README: all listed values are machine-learned estimates of what the stated method would give and should not be cited as calculations or measurements. Some random noise has been added.

The value we adopt for the surrogate HSE06 binding energy (drop in energy from two distant neutral defects to one neutral pair) of a single Zr interstitial paired with As at a site normally held by Si at nearest-neighbour distance in SiGe is 0.5 eV.
Based on surrogate r2SCAN, the solute segregation energy (energy with the dopant at its preferred interface site less that with it in the semiconductor) for Ni at an interstitial site at the interface between Hf5Si3 and Ge(111) (remark: an idealized interface) is estimated at -2.0 eV.
Estimated attachment energy (one extra neutral interstitial joining a neutral cluster, positive if bound) for a cluster of one Te substituted next to a vacancy in Si with interstitial Al attached (surrogate HSE06): 5.3 eV.
In surrogate r2SCAN, the interface segregation energy (referenced to the dopant inside the semiconductor, negative if the best interface site attracts it) associated with interstitial Hf placed at the amorphous Ti0.8B0.2O1.63N0.18-on-SiGe(001) interface (remark: an idealized interface; a learned potential made the glass) is about -3.8 eV.
For reference, the surrogate HSE06 total cluster binding energy for a dopant-vacancy complex of composition Te2S2V in Si (remark: all defects neutral) is 10.81 eV.
If you need the segregation energy (energy change on moving the dopant from inside the semiconductor to its most stable interface site) for F at an interstitial site where amorphous Ti0.8Si0.2O2 meets SiGe(001) (remark: an idealized interface; a learned potential made the glass), surrogate r2SCAN gives about -1.4 eV.
For reference, the surrogate r2SCAN+rVV10 relaxed separation work for the Bi(0001)/orthorhombic perovskite-type LaScO3(010) junction incorporating 6.9e14 C atoms per square centimetre (remark: this method failed a lab check: a work of adhesion's change between two substrates) is about 0.4 J/m2.
Surrogate HSE06 predicts the binding energy (drop in energy from two distant neutral defects to one neutral pair) for Pd substituting for Ge in the first coordination shell of substitutional Pd on the Ge site in SiGe, ordered as zinc blende (the real alloy is random) to be about 0.28 eV.
Note on a complex of Sb on the Ge sublattice and Hf at an interstitial site at nearest-neighbour separation in germanium: neutral binding energy (referenced to the two isolated neutral defects, positive if pairing is favoured) with surrogate HSE06 is about 0.64 eV.
Our surrogate r2SCAN estimate of the relaxed separation work (lower of the values for leaving the impurity on the film or on the substrate) for Ir(111)/spinel-type ZnAl2O4(001) with a sheet density of 9.2e14 B atoms per cm² between film and substrate (remark: not checked against measurements) is 1.7 J/m2.
The interfacial work of separation (both surfaces relaxed, impurity retained by the one that binds it more strongly) obtained with surrogate r2SCAN for the CuAu(101)/Ru-ended RuSi(111) (caesium chloride structure) boundary decorated with 4.9 atoms of S per square nanometre (remark: not checked against measurements) is 0.8 J/m2.
The surrogate r2SCAN number for the solute segregation energy (energy with the dopant at its preferred interface site less that with it in the semiconductor) of substitutional In on the Ge site at the amorphous Zr0.8Sc0.2O1.9/Ge(001) interface (remark: an idealized interface; a learned potential made the glass) is -0.4 eV.
Based on surrogate HSE06, the neutral complex binding energy for the N_Si substitutional defect and an interstitial Fe atom on neighbouring sites in SiGe is estimated at 1.9 eV.
System: an interface between V (bcc) and Ge(001) containing Ga at a site normally held by Ge (remark: an idealized interface); functional: surrogate r2SCAN; interface segregation energy: -0.49 eV.
In surrogate r2SCAN, the impurity-modified work of separation associated with NiAl(110) bonded to rock salt-type VC(001) with an amount of F equivalent to 0.43 ML in between (remark: not checked against measurements) is 0.5 J/m2.
